Cu2PdO3 (C2/c); ML-r²SCAN+U; K0 151 GPa
MoIr3/AlGaSb2 (001) interface; ML-r²SCAN with HSE06 band edges (remark: this method failed a lab check); n-type Schottky barrier height 0.54 eV